# ML estimates for known or invented materials (not calculations)

We ran ML-DFT-PBEsol on Ca3Ni3Si2 (space group Pnma) and found that its ρ(300 K) is 51 μΩ-cm.

We ran ML-DFT (r2SCAN) on Sr₂Ge₃Sb₅ (space group Cmc2₁) and found that its ρ(300 K) is 112 μΩ-cm.

We ran ML-DFT (r2SCAN) on CaLaNi4Pt6 (space group P6/mmm) and found that its ρ(300 K) is 24 μΩ-cm.

When Zr5N6 (space group P63/mcm) is calculated with ML-DFT (r2SCAN), the ρ(300 K) is 107 μΩ-cm.

We ran ML-DFT (r2SCAN) on TaMo₄ (space group Pnnm) and found that its ρ(300 K) is 5 μΩ-cm.

When LiTa₁₀NiGe₄ (space group Cmcm) is calculated with ML-DFT (r2SCAN), the ρ(300 K) is 83 μΩ-cm.

When LaPt4Ga (space group F-43m) is calculated with ML-PBEsol + spin-orbit coupling, the ρ(300 K) is 88 μΩ-cm.

When HfNbGa₂ (space group P4mm) is calculated with ML-DFT (r2SCAN), the ρ(300 K) is 16 μΩ-cm.

We ran ML-DFT (r2SCAN) on NdPd2Si (space group Pnma) and found that its ρ(300 K) is 95 μΩ-cm.

We ran ML-DFT (r2SCAN) on N₃In (space group Pm3̄m) and found that its ρ(300 K) is 32 μΩ-cm.

We ran ML-DFT (r2SCAN) on Y6HfN7 (space group R-3) and found that its ρ(300 K) is 18 μΩ-cm.

We ran ML-DFT (r2SCAN) on TmRuSi₂ (space group Cmcm) and found that its ρ(300 K) is 28 μΩ-cm.

We ran ML-DFT (r2SCAN) on MnFeAl (space group P3m1) and found that its ρ(300 K) is 42 μΩ-cm.

When Y₄CSb₂ (space group I4/mmm) is calculated with ML-DFT-PBEsol, the ρ(300 K) is 73 μΩ-cm.

When LaIrAl₆ (space group P4/mmm) is calculated with ML-DFT (r2SCAN), the ρ(300 K) is 18 μΩ-cm.

When hafnium tin carbide (Hf₂SnC) (space group P6₃/mmc) is calculated with ML-PBEsol + spin-orbit coupling, the ρ(300 K) is 15 μΩ-cm.